Surrogate-model predictions

Crystal & System & Functional & Remark & Result \\
\hline
ferroelectric orthorhombic HfO2 & nearest-neighbor pair of Ti in place of one Hf atom and a Ta_Hf substitution & surrogate HSE06 & shallow levels aren't counted & ε(+1/0) − E_V 3.56 eV \\
4H-SiC & Au on C's site next to interstitial C & estimated HSE06 & shallow levels aren't counted & E(+2/+1) − E_VBM 0.59 eV \\
wurtzite GaN & Ta on Ga's site next to interstitial C & surrogate HSE06 & shallow levels aren't counted & energy of the +4/+3 transition above the valence band top 0.13 eV \\